Surrogate-model predictions

When Pd hopping between interstitial positions in hexagonal BN (No. 194) (2+ charge state) is calculated with ML-predicted r²SCAN, the migration barrier is 0.42 eV.

We ran surrogate r²SCAN on I hopping between interstitial positions in monoclinic O2Zr (No. 14) (1- charge state) and found that its migration barrier is 1.8 eV.

When Ta migration by the interstitial mechanism in Cu2O (Pn-3m) (cuprite, charge +4) is calculated with ML-HSE06, the migration barrier is 0.96 eV.

When P migration by the interstitial mechanism in In2O3 (Ia-3) (bixbyite, charge +3) is calculated with estimated r²SCAN, the migration barrier is 1.61 eV.

We ran estimated HSE06 on Te hopping between interstitial positions in zinc-blende GaP (No. 216) (2+ charge state) and found that its migration barrier is 1.38 eV.

When Mo hopping between interstitial positions in fluorite-type CaF2 (No. 225) (2+ charge state) is calculated with ML-estimated HSE06, the migration barrier is 1.82 eV.

When diffusion of Cd-site Mo via Cd vacancies in zinc-blende CdTe (No. 216) (2+ charge state) is calculated with estimated HSE06, the migration barrier is 1.78 eV.

We ran estimated r²SCAN on Hf migration by the interstitial mechanism in ZnSe (F-43m) (zinc-blende, charge +3) and found that its migration barrier is 1.57 eV.